# Output of a DFT surrogate for known or invented materials (not calculations)

crystal	space group	functional	predicted band-gap energy (incl. SOC) [eV]
C20H26N4NiO8	P-1	ML-hybrid DFT (HSE06)	3.77